Estimated by a model fitted to DFT

## tetragonal Nb3B2(111) on hexagonal WC(10-10)
surrogate r2SCAN+rVV10 results
work of separation: 4.88 J/m²

## rhombohedral Zr3O(0001) on bcc Na(100)
surrogate r2SCAN+rVV10 results
work of separation: 1.18 J/m²

## Fm-3m YH2(111) on I4/mcm V5Si3(110)
surrogate r2SCAN+rVV10 results
work of separation: 2.34 J/m²

## C49 ZrSi2(010) on hexagonal MgTe(11-20)
surrogate r2SCAN+rVV10 results
remark: this method failed a lab check: work of separation
work of separation: 1.1 J/m²

## film of Pd(001) on LiF(110) (rock salt structure)
surrogate r2SCAN+rVV10 results
remark: this method failed a lab check: a work of adhesion's change between two substrates
work of separation: 0.64 J/m²

## film of Al3Sc(111) on MoC(10−10) (tungsten carbide structure)
surrogate r2SCAN+rVV10 results
remark: this method has passed no lab check, and failed one on pairs that react
work of separation: 3.64 J/m²

## hexagonal Pr(0001) on tetragonal ScPO4(100)
surrogate r2SCAN+rVV10 results
remark: this method failed a lab check: work of separation
work of separation: 1.37 J/m²

## Cmcm Pd3S(001) on Pm-3n W(111)
surrogate r2SCAN+rVV10 results
work of separation: 4.64 J/m²

## hexagonal Zr5Ge3(10-10) on orthorhombic InPO4(001)
surrogate r2SCAN+rVV10 results
remark: this method failed a lab check: work of separation
work of separation: 3.15 J/m²

## chalcopyrite MgGeAs2(001) on cubic Mg3NF3(100)
surrogate r2SCAN+rVV10 results
work of separation: 1.04 J/m²

## I4/m Ga2Te5(121) on F-43m ZnS(110)
surrogate r2SCAN+rVV10 results
work of separation: 0.48 J/m²

## hexagonal Re(10-10) on tetragonal AgGaSe2(110)
surrogate r2SCAN+rVV10 results
remark: this method failed a lab check: work of separation
work of separation: 2.3 J/m²